Properties predicted by machine learning for known or invented materials (not simulated directly)

Calculations on a H interstitial (H_i) in Bi12SnO20 (I23) with an ML model of the study of a defect (r2SCAN, against HSE06's band edges) (remark: further charges may be stable) yield an E_form (mid-gap Fermi level, growth conditions favoring the defect) of 0.2 eV. Calculations on a missing Mg atom (VMg) in Ca4Mg2MoWN8 (Pmn2_1) (under the most favorable growth conditions for the defect) with ML-r2SCAN with HSE06 band edges (remark: further charges may be stable) yield a formation energy with the Fermi level at midgap of 3.6 eV.